Learned estimates of DFT results for possibly hypothetical materials.

ML-r²SCAN+rVV10 run on P-4m2 Si3Ge(112) [diamond structure (110)] on P63/mmc YCuO2(10-10) finished: smallest cross-interface atomic separation = 1.67 Å
ML-r²SCAN+rVV10 run on PdAlSc2 (#38) finished: volume = 19.3 Å³ per atom
ML-r²SCAN+U run on ordered Hf0.875Ti0.125O2 (#111), at a temperature of 300 K finished: thermal-conductivity-weighted median phonon group velocity = 2.82 km s⁻¹
ML-HSE06 + spin-orbit coupling run on In0.4375Al0.5Ga0.0625As0.75Sb0.25/Zn0.875Mg0.125S0.3125Te0.6875 on InP(001) finished: estimated bandgap of Zn0.875Mg0.125S0.3125Te0.6875 = 1.87 eV
ML-r2SCAN meta-GGA run on Co3Pd2 (#43) finished: imaginary dielectric function ε_2 (interband only) at 3 eV = 13.6
ML-DD-r²SCANH run on Ni3Sr2O8 (#12) finished: smallest vertical gap relative to the band gap E_g, both from DD-r2SCANH = 0.166 eV
ML-r²SCAN + spin-orbit coupling run on AsO2BF4 (#14) finished: band gap E_g including spin-orbit coupling (r2SCAN) = 5.80 eV
ML-r2SCAN meta-GGA run on MnGa9Fe2Co2Ru4 (Cmmm) finished: ratio of bulk modulus to shear modulus = 2.13
ML-r2SCAN meta-GGA run on Ba2YbAg3O6 (P4/mmm) finished: reflectance at the dip = 7.1 %
ML-r²SCAN shifted to the HSE06 gap run on Sr2HoTaO6 (Fm-3m) finished: direct absorption coefficient at 589 nm = 0.0 per μm
ML-r²SCAN+rVV10 run on Sr4Sb2IrAu2 (#136) finished: imaginary dielectric function ε_2 (interband only) at 0.75 eV = 7.8
ML-r2SCAN meta-GGA run on AlPt2La (#62) finished: imaginary dielectric function ε_2 (interband only) at 0.75 eV = 44.1
ML-r2SCAN meta-GGA run on InBiBaS4 (#11) finished: conduction-band density-of-states effective mass = 1.29 m₀
ML-r2SCAN meta-GGA run on Zr3GaC2 (#194) finished: imaginary dielectric function ε_2 (interband only) at 1.5 eV = 20.0
ML-r²SCAN with HSE06 band edges run on SrSi2O5 (Pnma), interstitial H, in the growth that favours it most (remark: further charges may be stable) finished: defect formation energy at the valence band maximum (q = -1) = 6.66 eV
ML-r²SCAN + spin-orbit coupling run on GaLaLiO4 (#40) finished: spin-splitting energy ΔE (CB) = 0.1 meV